Predictions of a model fitted to DFT for known or invented materials

When Ca2MgAg6GeS8 [Pmn21] is calculated with ML-DFT (r2SCAN), the optical dielectric constant calculated with r2SCAN is 5.9. We ran ML-DFT (r2SCAN) on TiGe2N4 [R-3m, No. 166] and found that its electronic part of the relative permittivity (εel) is 7.1. We ran ML-hybrid DFT (HSE06) on Ga2MgO4 [Cmce, No. 64] and found that its electronic part of the relative permittivity (εel) is 3.5. When Ag2MgSiS4 [Pmn2_1, No. 31] is calculated with ML-DFT (r2SCAN), the optical dielectric constant calculated with r2SCAN is 5.2. When SrSiP2 [P4_12_12, No. 92] is calculated with ML-DFT (r2SCAN), the optical dielectric constant calculated with r2SCAN is 8. We ran ML-hybrid DFT (HSE06) on Mg2GeO4 [Fddd] and found that its electronic part of the relative permittivity (εel) is 2.9. When Y3AlS6 [Pnnm, No. 58] is calculated with ML-DFT (r2SCAN), the electronic part of the relative permittivity (εel) is 6.9. When CuAlCOBr4 [P-1, No. 2] is calculated with ML-hybrid DFT (HSE06), the electronic part of the relative permittivity (εel) is 2.9. We ran ML-r2SCAN and r2SCAN+rVV10 on Rb2InP2S7 [C2/m, No. 12] and found that its electronic part of the relative permittivity (εel) is 4.2. We ran ML-DFT (r2SCAN) on Ag2CdO4 [I41/a] and found that its optical dielectric constant calculated with r2SCAN is 9. When Cs3Ag3As2 [R-3m] is calculated with ML-DFT (r2SCAN), the optical dielectric constant calculated with r2SCAN is 6.8. We ran ML-hybrid DFT (HSE06) on Sn3Ir2S3 [R-3, No. 148] and found that its electronic part of the relative permittivity (εel) is 12. We ran ML-DFT (r2SCAN) on DyHfN2I [P3m1] and found that its optical dielectric constant calculated with r2SCAN is 6.7. We ran ML-hybrid DFT (HSE06) on Sr4Hf3SnO12 [P-1, No. 2] and found that its electronic part of the relative permittivity (εel) is 3.8. We ran ML-DFT (r2SCAN) on Cs2PaBr5F [I4mm, No. 107] and found that its electronic part of the relative permittivity (εel) is 3.1. When Cd3TaAs3O [Pnma, No. 62] is calculated with ML-DFT (r2SCAN), the optical dielectric constant calculated with r2SCAN is 10. We ran ML-DFT (r2SCAN) on ordered Li2Mg0.875Zn0.125BeAs2 [P1, No. 1] and found that its optical dielectric constant calculated with r2SCAN is 7.9. We ran ML-HSE06, on the structure from r2SCAN+U on AcFeO3 [R3c, No. 161] and found that its electronic part of the relative permittivity (εel) is 5.2. When FrInO2 [I-42d, No. 122] is calculated with ML-DFT (r2SCAN), the electronic part of the relative permittivity (εel) is 3.7. We ran ML-r2SCANh on Cs2In2Te9As9 [P-1] and found that its electronic part of the relative permittivity (εel) is 7.6. We ran ML-r2SCAN+U and HSE06 on Ni2AlCrO5 [Cm] and found that its electronic part of the relative permittivity (εel) is 4.1. When Sr2SiO4 [P21/c] is calculated with ML-DFT (r2SCAN), the electronic part of the relative permittivity (εel) is 3.1. We ran ML-r2SCAN and PBEsol+U on LiZrCoGe [F-43m, No. 216] and found that its electronic part of the relative permittivity (εel) is 20. When Na2Pb2Ti2S7 [P-3] is calculated with ML-DFT (r2SCAN), the optical dielectric constant calculated with r2SCAN is 6.7.